Estimates for ideal, clean interfaces

When Co₂MnSi(110) [Fm-3m] grown on Pd₃B(001) [Pnma] is calculated with ML-predicted r2SCAN+rVV10, the W_sep is 3.7 J/m².
When AgAlSe₂(101) [I-42d] grown on TiO₂(110) [P4₂/mnm] is calculated with ML-predicted r2SCAN+rVV10, the W_sep is 1 J/m².
When Ni₃C(01-12) [R-3c] grown on MoP(10-10) [P-6m2] is calculated with ML-predicted r2SCAN+rVV10, the W_sep is 3.9 J/m².
When Sc₂C(01-11) [P-3m1] grown on Ni₅Ge₃(110) [C2] is calculated with ML-predicted r2SCAN+rVV10, the W_sep is 3 J/m².
When TaNi₂(110) [I4/mmm] grown on VRh₃(110) [Pm-3m] is calculated with ML-predicted r2SCAN+rVV10, the W_sep is 5.1 J/m².
When SrS₂(112) [I4/mcm] grown on MgV₂O₆(001) [C2/m] is calculated with ML-predicted r2SCAN+rVV10, the W_sep is 0.7 J/m².
We ran ML-predicted r2SCAN+rVV10 on CaMg₂N₂(0001) [P-3m1] grown on SiS₂(110) [Ibam] and found that its W_sep is 0.2 J/m².
When ZrAl₃(001) [I4/mmm] grown on Pd₁₃Te₃(100) [Fd-3m] is calculated with ML-predicted r2SCAN+rVV10, the W_sep is 4.4 J/m².